Surrogate-model predictions (not calculations)

When Ca vacancy in CaAgP (P63/mmc) is calculated with ML-r2SCAN with HSE06 band edges (remark: further charges may be stable), the trap level E_t − E_v (-1/0) is 0.0 eV.

We ran ML-r2SCAN with HSE06 band edges on the Al_Si defect in ZnSiAsP (Cc, No. 9) (remark: further charges may be stable) and found that its trap level E_t − E_v (-1/0) is 0.0 eV.

We ran ML-HSE06 hybrid DFT on the Se_S defect in BaS₃ (P4̄2₁m, No. 113) (remark: further charges may be stable) and found that its trap level E_t − E_v (-1/0) is 2.4 eV.

When the Mg_Dy defect in Dy₂O₃ (C2/m, No. 12) is calculated with ML-DD-RSH-CAM (remark: further charges may be stable; 4f levels left out), the trap level E_t − E_v (-1/0) is 1.7 eV.

When a substitutional vanadium impurity at the Ga site in GaAl₂As₃ (Cc, No. 9) is calculated with ML-HSE06 hybrid DFT (remark: further charges may be stable), the trap level E_t − E_v (-1/0) is 1.5 eV.

We ran ML-DD-RSH-CAM on the Sn_Ga defect in AuGaS₂ (Cc, No. 9) (remark: further charges may be stable) and found that its trap level E_t − E_v (-1/0) is 1.7 eV.

When the C_O defect in Ge(TeO₃)₂ (P2₁/c, No. 14) is calculated with ML-HSE06 hybrid DFT (remark: further charges may be stable), the trap level E_t − E_v (-1/0) is 3.6 eV.

We ran ML-r2SCAN+rVV10 with HSE06 band edges on Sb vacancy in BeAlSbTe (R3m) (remark: further charges may be stable) and found that its trap level E_t − E_v (-1/0) is 0.9 eV.

We ran ML-r2SCAN with HSE06 band edges on Li on Mg's site in MgAl2SiN4 (I-42m) (remark: further charges may be stable) and found that its trap level E_t − E_v (-1/0) is 1.4 eV.

When the V_H defect in C₁₀H₁₈N₂O₈Mg (P2₁/c, No. 14) is calculated with ML-HSE06 hybrid DFT (remark: further charges may be stable), the trap level E_t − E_v (-1/0) is 3.4 eV.

When Cr on Mo's site in YMo2SbO9 (C2/c) is calculated with ML-DD-RSH-CAM (remark: further charges may be stable), the trap level E_t − E_v (-1/0) is 3.1 eV.

We ran ML-r2SCAN with HSE06 band edges on the La_Zn defect in Zn₄As₆N₁₂S (I4̄3m, No. 217) (remark: further charges may be stable) and found that its trap level E_t − E_v (-1/0) is 3.6 eV.

When the Sb_Ge defect in CdGeP₂ (I4̄2d, No. 122) is calculated with ML-r2SCAN with HSE06 band edges (remark: further charges may be stable), the trap level E_t − E_v (-1/0) is 1.6 eV.

When the N_Te defect in Cu₂CdSiTe₂Se₂ (Fmm2, No. 42) is calculated with ML-DD-RSH-CAM (remark: further charges may be stable), the trap level E_t − E_v (-1/0) is 0.1 eV.

When N on Te's site in GaGeTe (R-3m) is calculated with ML-HSE06 hybrid DFT (remark: further charges may be stable), the trap level E_t − E_v (-1/0) is 0.0 eV.

When the V_O defect in Ac₂TaAl₂FeO₁₀ (P6̄m2, No. 187) is calculated with ML-DD-RSH-CAM (remark: further charges may be stable), the trap level E_t − E_v (-1/0) is 4.9 eV.

When the In_La defect in LaMg₃Bi₃ (R3̄, No. 148) is calculated with ML-DD-RSH-CAM (remark: further charges may be stable), the trap level E_t − E_v (-1/0) is 0.2 eV.

When the K_Ba defect in BaSr₂MgSi₂O₈ (P3̄m1, No. 164) is calculated with ML-r2SCAN with HSE06 band edges (remark: further charges may be stable), the trap level E_t − E_v (-1/0) is 1.3 eV.

When O vacancy in Y2ZnTiO6 (P21/c) is calculated with ML-HSE06 hybrid DFT (remark: further charges may be stable), the trap level E_t − E_v (-1/0) is 4.2 eV.

We ran ML-r2SCAN+rVV10 with HSE06 band edges on the Cl_S defect in GaS (R3̄m, No. 166) (remark: further charges may be stable) and found that its trap level E_t − E_v (-1/0) is 1.7 eV.

When the Nb_Si defect in Cd₂Si₂AsP₃ (C2, No. 5) is calculated with ML-DD-RSH-CAM (remark: further charges may be stable), the trap level E_t − E_v (-1/0) is 1.5 eV.

We ran ML-r2SCAN with HSE06 band edges on the Sn_N defect in AcWN₃ (R3m, No. 160) (remark: further charges may be stable) and found that its trap level E_t − E_v (-1/0) is 1.1 eV.

When Sn on Sb's site in YNiSb (F-43m) is calculated with ML-r2SCAN with HSE06 band edges (remark: further charges may be stable), the trap level E_t − E_v (-1/0) is 0.0 eV.

We ran ML-HSE06 hybrid DFT on the Hᵢ defect in half-Heusler HoPdBi (remark: further charges may be stable; 4f levels left out) and found that its trap level E_t − E_v (-1/0) is 0.0 eV.

When Te vacancy in CuCdAlTe3 (Cm) is calculated with ML-HSE06 hybrid DFT (remark: further charges may be stable), the trap level E_t − E_v (-1/0) is 1.1 eV.

We ran ML-HSE06 hybrid DFT on the Mg_Al defect in AgCd₂AlTe₄ (I4̄2m, No. 121) (remark: further charges may be stable) and found that its trap level E_t − E_v (-1/0) is 0.1 eV.

When the As_Hf defect in Hf₄CuAgCl₁₁F₁₁ (P1̄, No. 2) is calculated with ML-HSE06 hybrid DFT (remark: further charges may be stable), the trap level E_t − E_v (-1/0) is 1.2 eV.

We ran ML-HSE06 hybrid DFT on the Se_As defect in In₇AlAs₈ (F4̄3m, No. 216) (remark: further charges may be stable) and found that its trap level E_t − E_v (-1/0) is 1.2 eV.

We ran ML-HSE06 hybrid DFT on La on Ho's site in KHoSb4Te4Se4 (R-3m) (remark: further charges may be stable; 4f levels left out) and found that its trap level E_t − E_v (-1/0) is 1.2 eV.

When the Ge_As defect in CdSb-type ZnAs is calculated with ML-DD-RSH-CAM (remark: further charges may be stable), the trap level E_t − E_v (-1/0) is 0.0 eV.

We ran ML-HSE06 hybrid DFT on the V_In defect in Ba₂InGaO₅ (Imma, No. 74) (remark: further charges may be stable) and found that its trap level E_t − E_v (-1/0) is 0.8 eV.

We ran ML-r2SCAN with HSE06 band edges on the Ho_Zr defect in Sr₂Zr₃O₈ (C2/m, No. 12) (remark: further charges may be stable; 4f levels left out) and found that its trap level E_t − E_v (-1/0) is 1.1 eV.